All values below are estimates from a machine-learned model of what the named method would give, not calculations or measurements. Some random noise has been added.

The ML-HSE06 functional places the E_bind (neutral defects, isolated defects minus complex) for an Al atom occupying a W lattice site next to a Zn interstitial defect in 2H-tungsten disulfide at about 2.2 eV.
What does ML-HSE06 give for the binding energy of the complex (neutral defects, isolated defects minus complex) of Ag at an interstitial site complexed with Ni on the Ga site in wurtzite GaN? about 3.1 eV.
When a phosphorus substitutional on silicon neighboring a vanadium substitutional on silicon in zircon (ZrSiO₄) is treated with ML-HSE06, the binding energy (positive if they attract) (between neutral defects) is about 1.23 eV.
The ML-HSE06 prediction for the binding energy of the complex (energy cost of separating the pair) for neutral pair from neutral constituents of a ruthenium–tungsten defect pair (Ru_N–W_i) in sinoite (disilicon dinitride oxide) is about 3.8 eV.
The ML-HSE06 data give the binding energy (positive if they attract) (between neutral defects) for the Sc interstitial adjacent to a vacant O site in sinoite (Si2N2O) as 2.8 eV.
At the ML-HSE06 level, the association energy (positive if bound) for neutral pair from neutral constituents for the Zn–Re complex (Zn_i–Re_B) in h-BN is about 3.3 eV.
ML-HSE06 binding energy of the complex (neutral pair from neutral constituents, > 0 is attractive) for the (Crᵢ + Zrᵢ) complex in 2H-aluminium nitride: 1.57 eV.
System: the vacancy–Pt complex (Va_Si–Pt_Si) in 3C-silicon carbide (F-43m); functional: ML-HSE06; binding energy (positive if they attract) (between neutral defects): 1.3 eV.
The ML-HSE06 value of the E<sub>b</sub> (positive = bound) for neutral defects for the V<sub>La</sub>–H<sub>i</sub> pair in hexagonal La<sub>2</sub>O<sub>3</sub> (P-3m1, trigonal) is 4.35 eV.
Next is the complex formed by a palladium-for-silicon substitution and a zirconium-for-silicon substitution in beta-trisilicon tetranitride, where ML-HSE06 puts the complex binding energy (isolated defects minus complex) for neutral pair from neutral constituents at 1.5 eV.
In ML-HSE06, the association energy (neutral defects, > 0 is attractive) associated with V_N-Na_B in h-BN (P63/mmc) is 6.5 eV.
The ML-HSE06 data give the binding energy of the complex (neutral defects, isolated defects minus complex) for the v_O-F_O complex in bromellite (BeO) as -0.5 eV.
The pair binding energy (neutral pair from neutral constituents, positive = bound) for a complex of W on the Ti site and Zn on the Ti site in rutile (TiO2), according to ML-HSE06, is about 2.24 eV.
In ML-HSE06, the binding energy of the complex (isolated defects minus complex) for neutral defects associated with N on O's site next to S on O's site in monoclinic ZrO2 (P21/c) is about 0.8 eV.
Property: Eb (neutral defects, > 0 is attractive); system: a nearest-neighbor Mo_Ge–Ag_Ge pair in tetragonal germanium dioxide; ML-HSE06 value: 1.50 eV.
Next is a Cl(O)-Ni(Si) pair in ZrSiO4 (zirconium orthosilicate) (I41/amd), where ML-HSE06 puts the binding energy (neutral pair from neutral constituents, energy released on pairing) at 6.5 eV.
The binding energy E$_{b}$ (neutral pair from neutral constituents, energy released on pairing) obtained with ML-HSE06 for a complex of a lithium substitutional on hafnium and interstitial lithium in ordered Hf$_{0.5}$Zr$_{0.5}$O$_{2}$ (Pc, ordered alloy) is about 5.36 eV.
